A fitted model's guesses for possibly hypothetical materials (not first-principles results):

Formula & Space group & Theory & Remark & Result \\
\hline
ZnCu2 & I4/mmm & ML-DFT-PBEsol & - & ρ(300 K) 3.5 micro-ohm cm \\
Ti0.58La0.3Hf0.08Sc0.04O1.83 glass & - & ML-r2SCAN+rVV10 & a learned potential made the glass & formation energy per atom -3.6 eV/atom \\
RbHfSbSe4 (001) surface & P4_122 & ML-DFT-r2SCAN & - & surface formation energy 0.2 J/m^2 \\
interface of germanium with In0.4375Al0.5625As0.1875P0.8125 on a (001) Si0.25Ge0.75 substrate & - & ML-HSE06+SOC & this method failed a lab check & electron barrier from Ge into In0.4375Al0.5625As0.1875P0.8125 0.0 eV \\
Se0.38Sb0.32As0.23Te0.07 glass & - & ML-r2SCAN+rVV10 & a learned potential made the glass & mass density ρm 5.2 g/cm3 \\
Tb2CuAl3 & R-3m & ML-DFT-r2SCAN & - & ρ(300 K) 27 micro-ohm cm \\
Sc2ZrBi2Se (10-10) surface & P-3m1 & ML-DFT-r2SCAN & - & vacuum work function 4.1 eV \\
Li2TmLu3Al8Ni2 & Cmce & ML-DFT-r2SCAN & - & formation enthalpy -0.5 eV/atom \\
InAs0.9375Sb0.0625/InP0.5Sb0.5 on GaSb(001) & - & ML-HSE06+SOC & this method failed a lab check & electron barrier from InAs0.9375Sb0.0625 into InP0.5Sb0.5 0.5 eV \\
a-SiO$_{2}$-MgO-Al$_{2}$O$_{3}$-Y$_{2}$O$_{3}$ (molar ratio 77.2:16.9:3.2:2.6) & - & an ML model of a learned potential & - & ρ_mass 2.5 g/cm3 \\
bcc cesium (100)/cubic Mg3NF3 (100) & - & ML-r2SCAN+rVV10 with HSE06 band edges & this method failed a lab check & n-SBH 1.4 eV \\
Ba0.66W0.18La0.16O1.44 glass & - & ML-DFT-r2SCAN & a learned potential made the glass & εs 16 \\